Predictions of a model fitted to DFT (not simulated directly).

We ran ML-r2SCAN+rVV10 with HSE06 band edges on Sr<sub>2</sub>ZnN<sub>2</sub>(110) [I4/mmm] grown on SiB<sub>3</sub>(010) [Imma] and found that its valence band offset (Sr<sub>2</sub>ZnN<sub>2</sub> relative to SiB<sub>3</sub>) is -0.2 eV.
We ran ML-r2SCAN+rVV10 with HSE06 band edges on KMgF<sub>3</sub>(100) [Pm-3m] grown on Bi<sub>2</sub>Te<sub>3</sub>(0001) [R-3m] and found that its valence band offset (KMgF<sub>3</sub> relative to Bi<sub>2</sub>Te<sub>3</sub>) is -3.8 eV.
When amorphous (HfO<sub>2</sub>)<sub>0.53</sub>(TiO<sub>2</sub>)<sub>0.32</sub>(ZrO<sub>2</sub>)<sub>0.15</sub> is calculated with ML-r2SCAN with HSE06's shift (remark: a learned potential made the glass; this method failed a lab check), the predicted E<sub>Tauc</sub> is 4.3 eV.
We ran ML-PBE0 on ScGe<sub>2</sub>TaO<sub>8</sub> (#71) and found that its static dielectric constant ε<sub>0</sub> is 27.
We ran ML-r2SCAN+D3 on amorphous Ga<sub>6</sub>Sb<sub>13</sub>Se<sub>81</sub> (remark: a learned potential made the glass) and found that its energy of formation is -0.1 eV atom⁻¹.
When La<sub>2</sub>SiO<sub>5</sub>(10-1) [P2<sub>1</sub>/c] grown on Gd<sub>2</sub>Sn<sub>2</sub>O<sub>7</sub>(110) [Fd-3m] is calculated with ML-r2SCAN+rVV10 with HSE06 band edges (remark: 4f levels left out), the valence band offset (La<sub>2</sub>SiO<sub>5</sub> relative to Gd<sub>2</sub>Sn<sub>2</sub>O<sub>7</sub>) is 0.3 eV.
When the NiV/a-Al<sub>2</sub>O<sub>3</sub> interface, interfacial oxygen 2 nm⁻² is calculated with ML-r²SCAN (remark: a learned potential made the glass), the work of adhesion W<sub>ad</sub> for rigid separation is 2.2 J m-2.
When LaCrS<sub>3</sub> (#63) is calculated with ML-r²SCAN, the compression modulus is 88 GPa.
We ran ML-r²SCAN on Pb2Hf3O8 (P-1) and found that its mean κ<sub>lat</sub> at room temperature with no phonon–isotope scattering (r2SCAN phonon BTE) is 2.6 W m⁻¹ K⁻¹.
When PdAg (#148) is calculated with ML-r²SCAN, the predicted energy band gap is 0.0 eV.
When a neutral Al vacancy in Ti<sub>5</sub>Al<sub>2</sub>N<sub>3</sub> (#166) (Al-rich regime) is calculated with ML-r²SCAN, the ΔE<sub>f</sub> is 3.2 eV.
We ran ML-HSE on ZnCdTeO<sub>6</sub> (#163) and found that its ε<sub>∞</sub> is 4.0.
When P-4m2 InGaSb2(001) [zincblende (100)] on Pm-3m LaAlO3(110) is calculated with ML-r2SCAN+rVV10 (remark: this method failed a lab check), the W<sub>sep</sub> is 0.7 J m-2.
We ran ML-r²SCAN on TlCdReO<sub>5</sub> (#63) and found that its compression modulus is 30 GPa.
When PtZn in contact with GaAs(110) is calculated with ML-r²SCAN, the areal energy density of the interface is 0.9 J m-2.
We ran ML-r2SCAN+rVV10 on P63mc BeO(11-20) on P-3m1 CaMg2Bi2(0001) (remark: this method failed a lab check) and found that its W<sub>sep</sub> is 0.5 J m-2.
When Th<sub>5</sub>Ge<sub>3</sub>(10-11) surface (#193) is calculated with ML-RPBE, the RPBE-calculated nitrogen adsorption energy ΔE_N* is -2.7 eV.
When LaOF(101) [P4/nmm] grown on ScNbO<sub>4</sub>(110) [P2/c] is calculated with ML-r2SCAN+rVV10 with HSE06 band edges, the valence band offset (LaOF relative to ScNbO<sub>4</sub>) is 0.6 eV.
We ran ML-HSE on Al on Mg's site in CaMgP2O7 (P-1) (remark: further charges may be stable) and found that its (+1/0) thermodynamic transition level above the valence band edge is 6.3 eV.
When an amorphous SiO<sub>2</sub>/HfO<sub>2</sub> stack with an oxide layer whose cations are 50% europium and 50% holmium is calculated with ML-r²SCAN (remark: a learned potential made the glass; this method failed a lab check; the HfO2 is largely crystalline), the ΔVt is -0.39 V.
We ran ML-r²SCAN on the Cd–V exchange defect in V<sub>2</sub>CdSnS<sub>4</sub> (#121) (charge: 0) and found that its energy cost of swapping two nearby atoms is 1.0 eV.
When Ni<sub>2</sub>Sn<sub>3</sub>O<sub>8</sub> (#166) (300 K) is calculated with ML-r2SCAN+U, the lattice thermal conductivity κ<sub>l</sub> in the absence of isotopic disorder is 12 W m⁻¹ K⁻¹.
We ran ML-r2SCAN+rVV10 with HSE06 band edges on NiGe(001) [Pnma] on AgInTe<sub>2</sub>(110) [I-42d] (remark: this method failed a lab check) and found that its Schottky barrier to the conduction band is 0.1 eV.
We ran ML-GGA-PBEsol on YScMgIn (#216) and found that its compression modulus is 60 GPa.
We ran ML-r2SCAN+rVV10, quasi-harmonic to first order on Sc5O7 (P-1) and found that its mean linear thermal expansion coefficient at room temperature from r2SCAN is 8 ppm/°C.
We ran ML-r²SCAN on amorphous Si<sub>0.52</sub>B<sub>0.29</sub>Ca<sub>0.19</sub>O<sub>0.666</sub>N<sub>0.666</sub> (remark: a learned potential made the glass) and found that its DC dielectric constant is 8.
When the (11-24) surface of HfSe2 (P63/mmc) is calculated with ML-r2SCAN+rVV10, the IP is 5.8 eV.
When Mg<sub>2</sub>TiGeN<sub>4</sub> (#31) is calculated with ML-HSE, the predicted energy band gap is 4.1 eV.
We ran ML-r²SCAN on amorphous (SiO<sub>2</sub>)<sub>0.936</sub>(Sc<sub>2</sub>O<sub>3</sub>)<sub>0.064</sub> (remark: a learned potential made the glass) and found that its energy of formation is -3.0 eV atom⁻¹.
We ran ML-r2SCAN+rVV10 with HSE06 band edges on As<sub>2</sub>Se<sub>3</sub>(010) [P2<sub>1</sub>/c] grown on KMgF<sub>3</sub>(110) [Pm-3m] and found that its valence band offset (As<sub>2</sub>Se<sub>3</sub> relative to KMgF<sub>3</sub>) is 4.7 eV.
We ran ML-r2SCAN with hybrid band edges on a SiGe channel with an a-AlTaO<sub>4</sub> dielectric (remark: a learned potential made the glass; this method failed a lab check) and found that its ΔE<sub>c</sub> (AlTaO<sub>4</sub> minus SiGe) is 1.4 eV.
When Nb3Ir on amorphous HfO2 with 4.5 O/nm² between them is calculated with ML-r²SCAN (remark: a learned potential made the glass), the work of adhesion W<sub>ad</sub> for rigid separation is 3.6 J m-2.